Estimates for ideal, clean interfaces

surrogate r2SCAN+rVV10 predicts that Fm-3m ScB12(100) on Fd-3m YRh2(100) has a work of separation of 4.4 J m⁻².

surrogate r2SCAN+rVV10 gives a TiAl (101) coating on RhSi (001) (FeSi structure) (remark: this method has passed no lab check, and failed one on pairs that react) a work of separation of 3.5 J m⁻².

surrogate r2SCAN+rVV10 predicts that I41/amd YSi2(101) on Pbcn CaNb2O6(100) (remark: this method failed a lab check: work of separation) has a work of separation of 1.3 J m⁻².

surrogate r2SCAN+rVV10 predicts that R-3m RbLaSe2(10-14) on Pm-3m KHgF3(110) has a work of separation of 1.1 J m⁻².

surrogate r2SCAN+rVV10 gives the PdS (101)/TbNiSb (110) interface a work of separation of 2.3 J m⁻².

surrogate r2SCAN+rVV10 predicts that a Ni (001) coating on Ti-terminated Ti2SC (0001) (211 MAX structure) (remark: this method has passed no lab check, and failed one on pairs that react) has a work of separation of 5.1 J m⁻².

surrogate r2SCAN+rVV10 gives the TiSe (10-10)/Rb2PtS2 (013) interface (remark: this method failed a lab check: work of separation) a work of separation of 0.5 J m⁻².

surrogate r2SCAN+rVV10 predicts that the V3Sb (100)/FePt (100) interface has a work of separation of 4.5 J m⁻².

surrogate r2SCAN+rVV10 predicts that P63/mmc Hf(0001) on P63/mcm Hf5Si3(10-10) has a work of separation of 4 J m⁻².

surrogate r2SCAN+rVV10 gives the Nb3Au (111)/TiAl (101) interface a work of separation of 3.5 J m⁻².

surrogate r2SCAN+rVV10 gives an Y (0001) coating on B-terminated Mo2B (001) (CuAl2 structure) (remark: this method has passed no lab check, and failed one on pairs that react) a work of separation of 3.5 J m⁻².

surrogate r2SCAN+rVV10 predicts that the Ru5Si3 (110)/ZrRu (110) interface has a work of separation of 4.3 J m⁻².

surrogate r2SCAN+rVV10 gives an Os (0001) coating on ZrO2 (001) (tetragonal zirconia structure) (remark: this method failed a lab check: a work of adhesion's change between two substrates) a work of separation of 1.6 J m⁻².

surrogate r2SCAN+rVV10 predicts that the Sr2Nb5O9 (001)/TiO (20-1) interface has a work of separation of 2.6 J m⁻².

surrogate r2SCAN+rVV10 predicts that P6/mmm YbSi2(10-11) on I4/m Ti5Se4(100) has a work of separation of 0.7 J m⁻².

surrogate r2SCAN+rVV10 predicts that the La2Si2O7 (011)/Si3Ge (112) [diamond structure (110)] interface has a work of separation of 1 J m⁻².